# Output of a DFT surrogate (not simulated directly)

When CuZr2Ge4(0 1 3) (space group Amm2) is calculated with ML-DFT (r2SCAN), the specific surface energy is 1.41 J/m^2.